Surrogate-model predictions

crystal; functional; remark; work of separation [J/m2]
Cs2HgO2(001)/Sr4As2O(001) interface; estimated r2SCAN+rVV10; -; 0.5
Mg(0001) bonded to cubic perovskite-structured KMgF3(110); estimated r2SCAN+rVV10; this method failed a lab check: a work of adhesion's change between two substrates; 0.5
Nb(100)/CaCd2As2(10-11) interface; estimated r2SCAN+rVV10; this method failed a lab check: work of separation; 2.2
PbS(110)/NaCl(100) interface; estimated r2SCAN+rVV10; -; 0.3
PbBrF(001)/monoclinic HfO2(10-1) interface; estimated r2SCAN+rVV10; -; 0.5
Pt(111)/ThN(100) interface; estimated r2SCAN+rVV10; -; 4
Ra(100)/Ti3SiC2(0001) interface; estimated r2SCAN+rVV10; -; 1.8
Im-3m V(110) on P21/m PbTi3O7(001); estimated r2SCAN+rVV10; this method failed a lab check: work of separation; 3.1
PtIn2(111)/PtO2(100) interface; estimated r2SCAN+rVV10; this method failed a lab check: work of separation; 2.4
TiN(001) on BaSO4(100) (baryte structure); estimated r2SCAN+rVV10; this method failed a lab check: a work of adhesion's change between two substrates; 0.8
TaTe4(100)/K2SnCl6(110) interface; estimated r2SCAN+rVV10; this method failed a lab check: work of separation; 0.2
Hf3Ge(100)/ZrB12(100) interface; estimated r2SCAN+rVV10; -; 5.3
ScPd3(100)/ScAuSn(100) interface; estimated r2SCAN+rVV10; this method failed a lab check: work of separation; 2.8
TaNi2(001)/rock-salt NbN(100) interface; estimated r2SCAN+rVV10; -; 3.5
ScRh3(111)/Lu(0001) interface; estimated r2SCAN+rVV10; -; 4.2